Neural-network predictions for possibly hypothetical materials:

formula, space group, functional, cohesive energy [eV/atom]
RhPd7, P4/mmm, ML-r²SCAN, 4.3
SnSiTe₄, "Pnma, no. 62", ML-r²SCAN+rVV10, 3.1
Co₂InSbS₅, "P-1, no. 2", ML-r²SCAN+rVV10, 3.9
SrMn₃, "P6₃/mmc, no. 194", ML-r²SCAN, 2.7
Th₄Mn₅Fe₉N₁₈, "P-3m1, no. 164", ML-r²SCAN, 5.4
TaPd₂Cu, "P4/mmm, no. 123", ML-r²SCAN, 5.3
Ba₂Hf₃Mg₂In₃Pd₆, "I4/m, no. 87", ML-r²SCAN, 4.3
Cr₂Ga₉Co₄Sn₁₈, "R-3m, no. 166", ML-r²SCAN, 3.3
CaFe₆P₄, "P-6m2, no. 187", ML-r²SCAN, 4.4
Na₃Sc₁₀B₃C₁₀, "P4mm, no. 99", ML-r²SCAN+rVV10, 6.0
SrZnSnBi, "I4/mmm, no. 139", ML-r²SCAN, 2.6
Y2RuGaC, P4/mmm, ML-r²SCAN, 5.5
TiCrB2, Pmc21, ML-r²SCAN, 5.9
AlGa₇As₇PS₂₄, "P2₁/m, no. 11", ML-r²SCAN, 3.4
Mg₂Au₄ZnAl, "R-3m, no. 166", ML-r²SCAN, 3.2
Ca2TeSe, P-6m2, ML-r²SCAN+rVV10, 4.5
Sr₂Ca₃La₈Al₇Si₁₃, "I4/m, no. 87", ML-r²SCAN, 4.5
Rb₂La₂PaS₆, "C2/m, no. 12", ML-r²SCAN+rVV10, 5.3
Sr2YPd4Ga3, P-4m2, ML-r²SCAN, 4.0
Ca₁₆Y₄GaPd₄Rh₅, "Pm, no. 6", ML-r²SCAN, 3.7
TiCoMo₂O₈, "P2/m, no. 10", ML-r²SCAN, 5.8
Rb₁₀Se₅Br₁₂Cl₁₈, "P2₁, no. 4", ML-r²SCAN+rVV10, 2.7
Nb₅GaB₁₂, "P6/mmm, no. 191", ML-r²SCAN, 6.7
RhRuF₆, "R-3, no. 148", ML-r²SCAN, 4.0
La₂PtP₂, "P6₃/mmc, no. 194", ML-r²SCAN+rVV10, 5.9
MoRe₄Ga₄, "I4/mmm, no. 139", ML-r²SCAN, 5.3
La₄Cu₃Ir₃Br, "P6₃/mmc, no. 194", ML-r²SCAN, 5.3
Mg₆RhTe₅, "Immm, no. 71", ML-r²SCAN, 3.0
Pb4Bi2Se7, R-3m, ML-r²SCAN+rVV10, 3.3
K2GaAlTe4, I-42m, ML-r²SCAN+rVV10, 3.2
Pr2SbO5F, P63mc, ML-r²SCAN, 5.9
CaIrSn₃, "I4mm, no. 107", ML-r²SCAN, 4.2